1. a-Zr<sub>0.71</sub>Bi<sub>0.29</sub>O<sub>x</sub>: ML-r²SCAN with HSE06's shift (remark: a learned potential made the glass; this method failed a lab check) predicted Tauc-plot optical bandgap 3.9 eV
2. La<sub>2</sub>ZnMnO<sub>6</sub> (space group R-3), temp. 300 K: ML-r²SCAN+U isotopically pure lattice thermal conductivity 2.1 W m-1 K-1
3. PbZr<sub>x</sub>Hf<sub>1−x</sub>O<sub>3</sub> (x = 0.5)/La<sub>x</sub>Y<sub>1−x</sub>ScO<sub>3</sub> (x = 0.5) heterojunction on a (001) Ca<sub>0.5</sub>Pb<sub>0.5</sub>HfO<sub>3</sub> substrate: an ML model of a dielectric-dependent hybrid + spin-orbit coupling (remark: this method failed a lab check) VBM of PbZr<sub>0.5</sub>Hf<sub>0.5</sub>O<sub>3</sub> relative to La<sub>0.5</sub>Y<sub>0.5</sub>ScO<sub>3</sub> 0.8 eV
4. Cs<sub>2</sub>PuB<sub>2</sub>O<sub>7</sub> (space group C2/c): ML-HSE predicted energy band gap 3.0 eV
5. (210) AgZn<sub>2</sub>InS<sub>2</sub>Se<sub>2</sub> surface (space group C2): ML-r²SCAN+rVV10 surface energy γ 0.6 J/m2
6. (121) Pd<sub>4</sub>SiS<sub>3</sub> surface (space group P2/c): ML-r²SCAN electron work function 5.3 eV
7. Fr6NaCeTlS12 (space group C2/c), Na vacancy: ML-HSE (remark: further charges may be stable) (1+/0) CTL above the VBM 0.3 eV
8. Tb<sub>3</sub>MoGa<sub>7</sub> (space group Cmcm): ML-r²SCAN (remark: 4f levels left out) predicted energy band gap 0.0 eV
9. MgScZrN3 (space group C2/m), Zr vacancy: ML-r²SCAN with HSE06 band edges (remark: further charges may be stable) acceptor ionization energy (0/1-) 0.7 eV
10. RbBa(NH)(NH<sub>2</sub>) (space group Pnma): ML-r²SCAN+rVV10 electron band mass 0.5 m_e
11. a-Ga–Si–As–Se (10 at.% Ga, 20 at.% Si, 26 at.% As and 44 at.% Se): an ML model of a learned potential density ρ 3.9 g/cm3
12. RuAl(110)/VSi-terminated V<sub>3</sub>Si(001) interface: ML-r²SCAN+rVV10 (remark: this method failed a lab check) W<sub>sep</sub> 4.6 J/m2